## C₃₀H₂₂Br₄CuN₈O₄ in P1̄, no. 2
ML-r2SCAN+rVV10 results
bulk modulus: 15.1 GPa

## Cs8BaAsPdPt in P4/mmm
ML-r²SCAN results
bulk modulus: 9.4 GPa

## Y₂AsSn in Cmcm, no. 63
ML-r²SCAN results
bulk modulus: 73 GPa

## La₂RuPd₃ in R3̄m, no. 166
ML-r²SCAN results
bulk modulus: 121 GPa

## Mg₈MnNi₂PdAu₂ in P6₃/mmc, no. 194
ML-r²SCAN results
bulk modulus: 77 GPa

## Fe₂Mo₃Nb(PO₄)₆ in P1, no. 1
ML-r2SCAN+U results
bulk modulus: 127 GPa

## Sr₃Rh₂Sb₂ in Pbcm, no. 57
ML-r²SCAN results
bulk modulus: 56 GPa

## SbNb3N4 in R-3m
ML-r²SCAN results
bulk modulus: 209 GPa

## Cs₂P₂Se₆ in Immm, no. 71
ML-r2SCAN+rVV10 results
bulk modulus: 14.2 GPa

## FePt₆Cu in Fm3̄m, no. 225
ML-r²SCAN results
bulk modulus: 248 GPa

## PdTeSe in Pmn2₁, no. 31
ML-r²SCAN results
bulk modulus: 59 GPa

## Zr₂PtBe₃ in P6₃/mmc, no. 194
ML-GGA-PBEsol results
bulk modulus: 148 GPa

## Cu₃Zn₂O₅ in P2, no. 3
ML-r2SCAN+U results
bulk modulus: 151 GPa

## K₂HfSe₃ in Cmc2₁, no. 36
ML-r²SCAN results
bulk modulus: 21.3 GPa

## Li2YS3 in P-1
ML-r2SCAN+rVV10 results
bulk modulus: 43.9 GPa

## MoNi₄P in P4/nmm, no. 129
ML-r²SCAN results
bulk modulus: 244 GPa

## ScMo2N4 in Pca21
ML-r²SCAN results
bulk modulus: 251 GPa

## Rh₄Ti₃Si in R3̄m, no. 166
ML-r²SCAN results
bulk modulus: 212 GPa

## Ta₆Ga₂NiPt₄ in F4̄3m, no. 216
ML-r²SCAN results
bulk modulus: 220 GPa

## Sn3As4 in P-43m
ML-r²SCAN results
bulk modulus: 41.3 GPa

## Sr₂Ti₆Be₃Mo₃Rh₂ in P4/mmm, no. 123
ML-r²SCAN results
bulk modulus: 77 GPa

## Ba₃ScGa₄Ir₂ in P4/nmm, no. 129
ML-r²SCAN results
bulk modulus: 36.7 GPa

## Ba2InRhO6 in P21/c
ML-r²SCAN results
bulk modulus: 140 GPa

## CdICl in R3m
ML-r2SCAN+rVV10 results
bulk modulus: 21.2 GPa